Note: every value here is a machine-learned estimate of the named method's result; none was calculated or measured. Some random noise has been added.

The dopant segregation energy that surrogate DFT-r2SCAN assigns to an extra chlorine atom between lattice sites placed at the VRh (relaxed from COD 1523175)-on-Si(001) interface (remark: an idealized interface) is about -2.7 eV.
In the case of aluminum at an interstitial site located at the SiGe(001)/amorphous Hf$_{0.7}$Al$_{0.3}$O$_{1.59}$N$_{0.18}$ boundary (remark: an idealized interface; a learned potential made the glass), the segregation energy (final minus initial energy as the dopant leaves the semiconductor interior for the best interface site) from surrogate DFT-r2SCAN is -3.58 eV.
System: an interstitial silver atom sitting between the C$_{49}$-TiSi$_{2}$ film and the Ge(001) surface (remark: an idealized interface); functional: surrogate DFT-r2SCAN; segregation energy: -2.27 eV.
What does surrogate DFT-r2SCAN give for the solute segregation energy (energy with the dopant at its preferred interface site less that with it in the semiconductor) of the Na_i defect at the interface that Si(111) forms with Y (remark: an idealized interface)? -0.57 eV.
The segregation energy (best interface site versus semiconductor bulk, negative values favour pile-up) that surrogate DFT-r2SCAN assigns to an extra palladium atom between lattice sites at the interface between PdSi and Ge(001) (remark: an idealized interface) is -1.8 eV.
The minimum segregation energy (interface minus semiconductor interior, at the most favourable site) that surrogate DFT-r2SCAN assigns to a substitutional gallium atom located at the Si(001)/amorphous Al$_{0.6}$Nd$_{0.4}$O$_{1.5}$ boundary (remark: an idealized interface; a learned potential made the glass) is -0.2 eV.
Evaluating the segregation energy (final minus initial energy as the dopant leaves the semiconductor interior for the best interface site) for substitutional antimony at the buried interface of Tl-covered Si(001) (remark: an idealized interface) with surrogate DFT-r2SCAN gives -1.6 eV.
Note on arsenic at a site normally held by Si at the Ga/Si(111) interface (remark: an idealized interface): interfacial dopant segregation energy with surrogate DFT-r2SCAN is about -0.9 eV.
The table lists the surrogate DFT-r2SCAN interface segregation energy for Cu on Si(110) with tin on a host lattice site at the interface (remark: an idealized interface) as 0.0 eV.
For an interface between amorphous Al$_{2}$Mg$_{2}$O$_{5}$ and Si(001) containing magnesium on the Si sublattice (remark: an idealized interface; a learned potential made the glass), the interface segregation energy (referenced to the dopant inside the semiconductor, negative if the best interface site attracts it) at the surrogate DFT-r2SCAN level of theory is about -0.9 eV.
For the solute segregation energy (energy with the dopant at its preferred interface site less that with it in the semiconductor) of one tellurium atom in place of a host Si atom at the interface that Si(001) forms with YH$_{2}$ (remark: an idealized interface), surrogate DFT-r2SCAN yields about -2.7 eV.
The interface segregation energy for the scandium interstitial sitting between the Na film and the SiGe(001) surface (remark: an idealized interface), according to surrogate DFT-r2SCAN, is about -1.8 eV.
With the surrogate DFT-r2SCAN functional, the segregation energy per atom (most stable interface position minus a position inside the semiconductor) for indium on a host lattice site at the Mo$_{3}$Ge/SiGe(110) interface (remark: an idealized interface) works out to -0.5 eV.
For an interstitial platinum atom at the La/Si(111) interface (remark: an idealized interface), the dopant segregation energy (best interface site relative to the semiconductor interior, negative if the interface is preferred) expected from surrogate DFT-r2SCAN is -3.3 eV.
The table lists the surrogate DFT-r2SCAN minimum segregation energy (interface minus semiconductor interior, at the most favourable site) for one boron atom in an interstitial position in the interfacial region of TiSb (relaxed from COD 1531830)/SiGe(001) (remark: an idealized interface) as about -3.2 eV.
If surrogate DFT-r2SCAN is used for the B_Ge substitutional defect at the buried interface of SrSi-covered Ge(001) (remark: an idealized interface), the resulting interfacial segregation energy is -0.2 eV.
The short answer is that the surrogate DFT-r2SCAN interfacial segregation energy (energy at the preferred interface site, taking the semiconductor interior as zero) for the Ca$_{5}$Si$_{3}$/Ge(001) interface with tellurium on a host lattice site (remark: an idealized interface) is -2.5 eV.
